README: all listed values are machine-learned estimates of what the stated method would give and should not be cited as calculations or measurements. Some random noise has been added.

For an interface holding O at a dose of 5.1e14 cm^-2 between NiAl(110) and MgF2(110) (rutile structure) (remark: this method failed a lab check: a work of adhesion's change between two substrates), the surrogate r2SCAN+rVV10 interfacial work of separation is 0.49 J/m2.
The surrogate r2SCAN value of the energy of segregation (dopant at the optimal interface site minus dopant in the semiconductor) for one B atom in place of a host Si atom at the plane of contact between CoSi and Si(111) (remark: an idealized interface) is about -0.7 eV.
Property: pair stabilization energy (energy saved by combining two neutral defects into a neutral complex); system: a complex of the Co interstitial and one Ga atom in place of a host Si atom at nearest-neighbour separation in Si (Fd-3m); surrogate HSE06 value: 1.10 eV.
In the case of one Y atom in place of a host In atom in the first coordination shell of the Sc interstitial in zinc-blende InP, the neutral-state binding energy from surrogate HSE06 is 0.3 eV.
The surrogate HSE06 interstitial binding energy (relative to the existing neutral cluster and a distant neutral interstitial, positive if bound) for interstitial Hf bound to a vacancy with one Se on neighbouring lattice sites in silicon is about 3.2 eV.
Density functional theory with surrogate r2SCAN puts the bulk-to-interface segregation energy for the LaSi (FeB type)/Ge(110) heterointerface hosting substitutional C (remark: an idealized interface) at -1.1 eV.
System: one S atom in an interstitial position at the YPd3/Si(001) interface (remark: an idealized interface); functional: surrogate r2SCAN; solute segregation energy (energy with the dopant at its preferred interface site less that with it in the semiconductor): -2.34 eV.
The value we adopt for the surrogate HSE06 pairing energy (isolated neutral defects minus neutral pair, positive if bound) of the nearest-neighbour pair of substitutional F on the Si site and Sn at a site normally held by Si in Si is 0.8 eV.
The surrogate HSE06 neutral-pair binding energy (positive when the pair is more stable than its separate neutral parts) for the nearest-neighbour pair of Li on the Ge sublattice and interstitial Nb in SiGe (F-43m) is 2.7 eV.
For the cluster binding energy (isolated neutral vacancy and dopants minus the neutral cluster) for the vacancy-dopant cluster B3GeV in Si (Fd-3m), the surrogate HSE06 value is 2.43 eV.
The value we adopt for the surrogate HSE06 neutral-state binding energy of a pair of adjacent defects in rock-salt MgO comprising one Sb atom in place of a host O atom and Co at a site normally held by Mg is 5.3 eV.
The entry for Mn on the Si sublattice in the first coordination shell of Zn at a site normally held by Si in silicon (remark: all defects neutral) records the surrogate HSE06 defect-defect binding energy as 0.8 eV.
Property: segregation energy (minimum dopant energy over interface sites minus its energy within the semiconductor); system: Zn at an interstitial site at the buried interface of ScCo-covered Si(110) (remark: an idealized interface); surrogate r2SCAN value: -2.5 eV.
According to surrogate r2SCAN, the relaxed film-substrate work of separation for a layer of In(101) on a substrate of MoSi-ended A15-type Mo3Si(001) with 3.4 atoms of H per square nanometre sandwiched between them (remark: not checked against measurements) equals 1.4 J/m2.
Estimated interface segregation energy for an interstitial O atom at the buried interface of YGa6-covered Si(111) (remark: an idealized interface) (surrogate r2SCAN): about -0.5 eV.
At the surrogate r2SCAN+rVV10 level, the relaxed film-substrate work of separation for a layer of Ni(001) on a substrate of N-ended TaN(11-21) (ε-TaN structure) with N at an areal density of 8.6 nm^-2 sandwiched between them (remark: this method has passed no lab check, and failed one on pairs that react) is 2.68 J/m².
According to surrogate HSE06, the defect-defect binding energy for a defect pair in bulk 2H-WS2 with the Ni interstitial next to As substituting for S (remark: all defects neutral) equals 1.70 eV.
We consider a single Te vacancy with Hf substituting for Cd as its nearest neighbour in CdTe (F-43m), for which the surrogate HSE06 pair binding energy (energy of the isolated neutral defects minus that of the neutral pair) is 0.3 eV.
